Estimated by a model fitted to DFT

* low quartz (SiO<sub>2</sub>), defect pair of rhenium substituting for silicon and the potassium interstitial: ML-predicted HSE06 E<sub>b</sub> (Re<sub>Si</sub> (q = 0) + K<sub>i</sub> (q = +1) -> (Re<sub>Si</sub>–K<sub>i</sub>) (q = +1), positive means attraction) 0.38 eV
* hexagonal GaN, defect pair of niobium substituting for gallium and the carbon interstitial: ML-estimated HSE06 E<sub>b</sub> (Nb<sub>Ga</sub> (q = +2) + C<sub>i</sub> (q = +2) -> (Nb<sub>Ga</sub>–C<sub>i</sub>) (q = +4), positive means attraction) -1.73 eV
* cubic Y<sub>2</sub>O<sub>3</sub>, defect pair of calcium substituting for yttrium and titanium substituting for yttrium: surrogate HSE06 E<sub>b</sub> (Ca<sub>Y</sub> (q = -1) + Ti<sub>Y</sub> (q = -1) -> (Ca<sub>Y</sub>–Ti<sub>Y</sub>) (q = -2), positive means attraction) -0.14 eV
* cuprite (Cu<sub>2</sub>O), defect pair of carbon substituting for oxygen and gallium substituting for copper: ML-predicted HSE06 E<sub>b</sub> (Fermi level at the conduction band minimum, positive means attraction) 0.94 eV
* monoclinic Ga<sub>2</sub>O<sub>3</sub>, defect pair of tantalum substituting for gallium and zirconium substituting for gallium: ML-HSE06 E<sub>b</sub> (Fermi level in the middle of the gap, positive means attraction) -0.61 eV
* monoclinic ZrO<sub>2</sub> (space group P2<sub>1</sub>/c), defect pair of calcium substituting for zirconium and tungsten substituting for zirconium: ML-estimated HSE06 E<sub>b</sub> (Ca<sub>Zr</sub> (q = 0) + W<sub>Zr</sub> (q = +2) -> (Ca<sub>Zr</sub>–W<sub>Zr</sub>) (q = +2), positive means attraction) 0.34 eV
* cubic Sc<sub>2</sub>O<sub>3</sub> (space group Ia-3), defect pair of nitrogen substituting for oxygen and zinc substituting for scandium: ML-estimated HSE06 E<sub>b</sub> (N<sub>O</sub> (q = +1) + Zn<sub>Sc</sub> (q = -1) -> (N<sub>O</sub>–Zn<sub>Sc</sub>) (q = 0), positive means attraction) 1.08 eV
* zinc-blende GaAs, defect pair of aluminum substituting for gallium and the gallium vacancy: ML-predicted HSE06 E<sub>b</sub> (neutral pair from neutral constituents, positive means attraction) 0.03 eV
* HfZrO4 (space group Pc), Ga on O's site next to La on Zr's site, an ordered alloy: ML-predicted HSE06 E<sub>b</sub> (Fermi level at the conduction band minimum, positive means attraction) -0.22 eV
* diamond-cubic Ge, defect pair of tellurium at a substitutional site and the sodium interstitial: estimated HSE06 E<sub>b</sub> (Te<sub>Ge</sub> (q = +2) + Na<sub>i</sub> (q = +1) + 2 e⁻ -> (Te<sub>Ge</sub>–Na<sub>i</sub>) (q = +1), positive means attraction) 0.13 eV
* h-BN, defect pair of aluminum substituting for boron and chlorine substituting for nitrogen: ML-HSE06 E<sub>b</sub> (Fermi level at the valence band maximum, positive means attraction) 0.77 eV
* diamond cubic Si, defect pair of the lithium interstitial and the vanadium interstitial: ML-estimated HSE06 E<sub>b</sub> (Li<sub>i</sub> (q = +1) + vanadium<sub>i</sub> (q = +1) -> (Li<sub>i</sub>–vanadium<sub>i</sub>) (q = +2), positive means attraction) -0.05 eV
* molybdenite (MoS<sub>2</sub>) (space group P6<sub>3</sub>/mmc), defect pair of magnesium substituting for molybdenum and silicon substituting for molybdenum: ML-predicted HSE06 E<sub>b</sub> (Fermi level at the valence band maximum, positive means attraction) 0.92 eV
* monoclinic HfO<sub>2</sub>, defect pair of magnesium substituting for hafnium and nickel substituting for hafnium: surrogate HSE06 E<sub>b</sub> (neutral pair from neutral constituents, positive means attraction) 1 eV
* 4H-SiC (space group P6<sub>3</sub>mc), defect pair of lanthanum substituting for silicon and phosphorus substituting for silicon: ML-predicted HSE06 E<sub>b</sub> (Fermi level at the conduction band minimum, positive means attraction) 0.66 eV
* cubic diamond (C), defect pair of the hydrogen interstitial and the sodium interstitial: ML-predicted HSE06 E<sub>b</sub> (H<sub>i</sub> (q = 0) + Na<sub>i</sub> (q = +1) -> (H<sub>i</sub>–Na<sub>i</sub>) (q = +1), positive means attraction) 0.48 eV
* zinc-blende GaSb (space group F-43m), defect pair of chlorine substituting for antimony and silicon substituting for antimony: estimated HSE06 E<sub>b</sub> (Fermi level in the middle of the gap, positive means attraction) 0.41 eV
* wurtzite ZnO (space group P63mc), B on Zn's site next to Hf on Zn's site: ML-predicted HSE06 E<sub>b</sub> (neutral pair from neutral constituents, positive means attraction) -0.59 eV
* cubic In<sub>2</sub>O<sub>3</sub>, defect pair of the oxygen vacancy and the chlorine interstitial: ML-predicted HSE06 E<sub>b</sub> (Fermi level at the host's own trapped hole's level, positive means attraction) -0.42 eV
* β-Si3N4 (space group P63/m), C on Si's site next to interstitial Cr: ML-HSE06 E<sub>b</sub> (C<sub>Si</sub> (q = -2) + Cr<sub>i</sub> (q = 0) -> (C<sub>Si</sub>–Cr<sub>i</sub>) (q = -2), positive means attraction) 3.11 eV
* ZB InP, defect pair of gallium substituting for phosphorus and gallium substituting for phosphorus: surrogate HSE06 E<sub>b</sub> (Ga<sub>P</sub> (q = -1) + Ga<sub>P</sub> (q = 0) -> (Ga<sub>P</sub>–Ga<sub>P</sub>) (q = -1), positive means attraction) 0.67 eV
* tetragonal GeO<sub>2</sub>, defect pair of manganese substituting for germanium and the beryllium interstitial: ML-predicted HSE06 E<sub>b</sub> (neutral pair from neutral constituents, positive means attraction) 2.6 eV
* hafnon (HfSiO<sub>4</sub>), defect pair of carbon substituting for hafnium and titanium substituting for hafnium: ML-estimated HSE06 E<sub>b</sub> (C<sub>Hf</sub> (q = +3) + Ti<sub>Hf</sub> (q = 0) -> (C<sub>Hf</sub>–Ti<sub>Hf</sub>) (q = +3), positive means attraction) 0.18 eV
* tetragonal SrTiO<sub>3</sub> (space group I4/mcm), defect pair of silver substituting for strontium and the strontium vacancy: estimated HSE06 E<sub>b</sub> (Fermi level in the middle of the gap, positive means attraction) -0.12 eV
* ceria (CeO<sub>2</sub>), defect pair of phosphorus substituting for oxygen and phosphorus substituting for oxygen: ML-estimated HSE06 E<sub>b</sub> (Fermi level in the middle of the gap, positive means attraction) 2.24 eV
* cubic GaP, defect pair of nitrogen substituting for phosphorus and tin substituting for gallium: ML-predicted HSE06 E<sub>b</sub> (neutral pair from neutral constituents, positive means attraction) 0.31 eV
* 2H-WS<sub>2</sub>, defect pair of chlorine substituting for sulfur and the sulfur vacancy: ML-estimated HSE06 E<sub>b</sub> (Fermi level at the conduction band minimum, positive means attraction) 0.5 eV
* rhombohedral LaAlO<sub>3</sub> (space group R-3c), defect pair of aluminum on the oxygen site and tin substituting for aluminum: ML-estimated HSE06 E<sub>b</sub> (Al<sub>O</sub> (q = 0) + Sn<sub>Al</sub> (q = +1) -> (Al<sub>O</sub>–Sn<sub>Al</sub>) (q = +1), positive means attraction) 0.69 eV
* hexagonal La<sub>2</sub>O<sub>3</sub>, defect pair of arsenic substituting for oxygen and zinc substituting for lanthanum: ML-estimated HSE06 E<sub>b</sub> (neutral pair from neutral constituents, positive means attraction) 3.12 eV